Estimates, from a fitted model

ML-estimated direct band gap [eV]
RbGe₂N₃ is 3.9
Tb₂CaO₄ is 5.3
As₀.₀₆P₀.₉₄ is 1.6
Rb₂AgBiI₂H₄ is 2.5
Si₀.₀₄₆Ge₀.₉₁₆₆Au₀.₀₂₈₃Sn₀.₀₀₉ is 0.71
AlSe₄Bi₃Cl₇Br₃ is 2.3
Ag₃Be₂Tm₃Ba₃Se₁₁ is 2.3
In2.045Tl0.04S3 is 2.6
CuI₂ is 1.2
Al2B2As3P is 2.0
Ag₃AsP₃S is 1.3
Na₁₂Fe₂Se₁₀Pd is 1.5
Gd₀.₉₂Sb₀.₀₈S₁.₉₅ is 2.1
Hg₂Ta₃C₂N₉ is 2.4
Mo₄Na₆S₂₅ is 2.2
Ag₂Eu₃Ge₂O₈ is 2.3
MgSe4Sm2 is 2.1
ZnGdF₅ is 8.7
Na₄Cs₂H₁₆Br₈Pb₃N₄ [Cmce] is 3.9
K₄SeS₃ is 2.7
MnNa₃O₃ is 2.4
NiBi2S2I2Cl2 is 1.4
GeS₀.₁₆Te₀.₈₄ [Pnma] is 0.39
Ni₀.₄₄Cr₀.₅₆WO₄ [P2/c] is 2.5